According to ML-r²SCAN+rVV10, A15 W(110) deposited on hexagonal CdS(10-10) (remark: this method failed a lab check) has an ideal work of separation of 2.39 J m-2.